# Learned estimates of DFT results for real and hypothetical materials

[ML-r2SCAN+rVV10] monoclinic ZnSiO3 (100) deposited on monoclinic La2SiO5 (010) (remark: this method failed a lab check): interfacial work of separation = 1.40 J m-2
[ML-r²SCAN] amorphous La49Si40Ta11 oxide (remark: a learned potential made the glass): formation energy = -3.37 eV/atom
[ML-r2SCAN+rVV10 with HSE06 band edges] cubic Mg2GeO4 (110) with a cubic Ir (110) overlayer (remark: this method failed a lab check): n-type Schottky barrier height = 2.06 eV
[ML-r2SCAN+rVV10] spinel-structured MgAl2O4 (001) with a Ca (001) overlayer (remark: this method failed a lab check): interfacial work of separation = 0.64 J m-2